Machine-learning estimates, not calculations

[ML-estimated r2SCAN+rVV10] CuGaS2(110)/CaF2(111) junction: interfacial work of separation = 0.35 J m⁻²
[ML-estimated r2SCAN+rVV10] Cmce KO(110) on P-3m1 SnS2(0001): interfacial work of separation = 0.53 J m⁻²
[ML-estimated r2SCAN+rVV10] CoSn2(101)/LiGa(110) junction: interfacial work of separation = 1.33 J m⁻²
[ML-estimated r2SCAN+rVV10] LuRh2(110)/LaZn(100) junction: interfacial work of separation = 3.67 J m⁻²
[ML-estimated r2SCAN+rVV10] Pm-3n Nb3Te(110) on P63/mmc Ta2AlC(0001): interfacial work of separation = 4.62 J m⁻²
[ML-estimated r2SCAN+rVV10] Zr2Ni(101)/CoSn(10-10) junction: interfacial work of separation = 3.43 J m⁻²
[ML-estimated r2SCAN+rVV10] Ir(111)/Os(10-11) junction: interfacial work of separation = 6.55 J m⁻²
[ML-estimated r2SCAN+rVV10] R-3m Bi(0001) on P-3m1 Mg3Sb2(10-11) (remark: this method failed a lab check: work of separation): interfacial work of separation = 0.46 J m⁻²